These calculated values have been blurred a little, so none is exact

Compound & Space group & System & Functional & Binding energy of the complex for Lu$_{\mathrm{Hf}}$ (q = -1) + Li$_{\mathrm{i}}$ (q = +1) → (Lu$_{\mathrm{Hf}}$–Li$_{\mathrm{i}}$) (q = 0) (positive means attraction) [eV] \\
\hline
monoclinic HfO2 & P21/c & Lu on Hf's site next to interstitial Li & approximate HSE06 & 0.04 \\